## N₂Cl₄(100) in P2₁/c, #14
ML-r²SCAN+rVV10 results
surface energy: 0.11 J/m²